ML-r2SCAN+rVV10 with HSE06 band edges predicts that BaSe3(001) [P-421m] with a LaOF(100) [P4/nmm] overlayer has a valence band offset of the film with respect to the substrate of -0.7 eV.